## monoclinic MgP4O4·2H2O [C2/c, #15], neutral Mg vacancy (VMg), Mg-rich regime
ML-DFT (r2SCAN) results
formation energy: 8.05 eV

## Nb2Co4P3 [P-62m]
ML-DFT (r2SCAN) results
plasma frequency: 1.79 eV